Predictions of a model fitted to DFT (not first-principles results).

Q: What does ML-r²SCAN give for Sc$_4$In$_{13}$Bi$_6$Sb (space group R-3m, no. 166)?
A: The energy of formation is -0.2 eV per atom.